# Learned estimates of DFT results for possibly hypothetical materials (not calculations)

ML-HSE gives Cs2Cu3SnH12 (No. 166) a predicted E_gap of 0.00 eV.
ML-HSE gives Mn2MoO6 (No. 136) a predicted E_gap of 0.56 eV.
ML-HSE predicts that C4H8Cl2CdO4Pb2 (No. 2) has a predicted E_gap of 4.96 eV.
ML-HSE predicts that LiTiO(AsO4) (P21/c) has a predicted E_gap of 5.02 eV.
ML-HSE gives Cs2Rb3Sn5H15 (No. 38) a predicted E_gap of 1.93 eV.
ML-HSE predicts that Li4Cd2P2Se (No. 164) has a predicted E_gap of 1.96 eV.
ML-HSE gives Sr6As2PSe (P21/c) a predicted E_gap of 0.00 eV.
ML-HSE predicts that Pb8Nd15YO40 (No. 8) (remark: 4f levels left out) has a predicted E_gap of 2.95 eV.
ML-HSE06+D3 predicts that AgHgTeCl (No. 51) has a predicted E_gap of 1.94 eV.
ML-HSE predicts that LiHg2GaS4 (No. 146) has a predicted E_gap of 2.06 eV.
ML-DD-RSH-CAM with spin-orbit coupling predicts that HgBe3O4 (No. 1) has a predicted E_gap of 3.98 eV.
ML-HSE gives Ba5Hf2S11 (No. 36) a predicted E_gap of 1.86 eV.